Estimated by a model fitted to DFT

{"formula": "SiC", "case": "-2 state of O(C) diffusing via V(C), 3C", "xc": "estimated r2SCAN", "migration barrier [eV]": 4.29}
{"formula": "monoclinic HfO2", "case": "B on Hf's site next to Ti on Hf's site", "xc": "surrogate HSE06", "association energy for B_Hf(0) + Ti_Hf(0) → B_Hf–Ti_Hf(0) [eV]": 0.32}